C11H14BrN3O3S (P-1) was studied in ML-r2SCAN+rVV10 shifted to the HSE06 gap, where its η$_{max}$ of an ideal 0.5 μm thick solar cell (direct transitions only) equals 0.5 %.
Within ML-r2SCAN shifted to the HSE06 gap, monoclinic As$_8$Lu$_7$NdO$_{24}$ (P2$_1$) is found to have a η$_{max}$ of an ideal 0.5 μm thick solar cell (direct transitions only) of 0.1 %.
U3F12·H2O (Cm) was studied in ML-r2SCAN+U shifted to the HSE06 gap, where its η$_{max}$ of an ideal 0.5 μm thick solar cell (direct transitions only) equals 2.0 %.
Within ML-r2SCAN+rVV10 shifted to the HSE06 gap, rhombohedral CsH$_6$I (R$\bar{3}$m) is found to have a η$_{max}$ of an ideal 0.5 μm thick solar cell (direct transitions only) of 0.0 %.